Estimates from a network trained on simulations for real and hypothetical materials

Formula; Theory; Unrelaxed work of separation [J/m²]
ML GeSe in contact with Ag(110); ML-r2SCAN+rVV10; 0.97
ML GaTe in contact with NiSi2(111); ML-r2SCAN+rVV10; 0.31
monolayer MoSSe (Se side down) on Hf(0001); ML-r2SCAN+rVV10; 2.12
ML phosphorene in contact with Nb(110); ML-r2SCAN+rVV10; 5.18
ML InSe in contact with VTe2; ML-r2SCAN+rVV10; 0.25
ML ZrS3 in contact with Cu(111); ML-r2SCAN+rVV10; 1.50
ML BiOBr in contact with Rh(100); ML-r2SCAN+rVV10; 0.76
ML HfS2 in contact with IrTe2; ML-r2SCAN+rVV10; 0.26
ML TiS3 in contact with Pb(111); ML-r2SCAN+rVV10; 0.50
ML α-In2Se3 (tetrahedral In down) in contact with ZrN(100); ML-r2SCAN+rVV10; 1.58
ML MoSSe (S side down) in contact with WSi2(110); ML-r2SCAN+rVV10; 1.08
ML SnSe2 in contact with TiN(100); ML-r2SCAN+rVV10; 1.16
ML SnO in contact with CoSi2(110); ML-r2SCAN+rVV10; 1.43
ML Bi2Te3 in contact with TiS2; ML-r2SCAN+rVV10; 0.26
monolayer PdS2 on Ir(111); ML-r2SCAN+rVV10; 1.95
ML Bi2Se3 in contact with As(01-12); ML-r2SCAN+rVV10; 0.33
monolayer PbI2 on Tl(10-10); ML-r2SCAN+rVV10; 0.25
ML WSi2N4 in contact with 1T-TaSe2; ML-r2SCAN+rVV10; 0.31
ML MoTe2 in contact with Ag(110); ML-r2SCAN+rVV10; 0.80
ML α-In2Se3 (tetrahedral In down) in contact with VTe2; ML-r2SCAN+rVV10; 0.24
monolayer SnSe on Ga(010); ML-r2SCAN+rVV10; 1.05
ML ZrNCl in contact with ZrTe2; ML-r2SCAN+rVV10; 0.21
ML α-In2Se3 (octahedral In down) in contact with Pb(110); ML-r2SCAN+rVV10; 0.55
monolayer ZrNCl on AuIn2(111); ML-r2SCAN+rVV10; 0.29
ML MoTe2 in contact with Sb(0001); ML-r2SCAN+rVV10; 0.27
ML ZrNCl in contact with Sb(0001); ML-r2SCAN+rVV10; 0.20
ML WSi2N4 in contact with Au(100); ML-r2SCAN+rVV10; 0.50
monolayer InSe on Zn(0001); ML-r2SCAN+rVV10; 0.35
ML MoSi2N4 in contact with Ir(111); ML-r2SCAN+rVV10; 0.50
monolayer MoTe2 on NbSe2; ML-r2SCAN+rVV10; 0.35
ML MoSi2N4 in contact with TaN(100); ML-r2SCAN+rVV10; 0.85
monolayer SnSe on Ni(110); ML-r2SCAN+rVV10; 3.41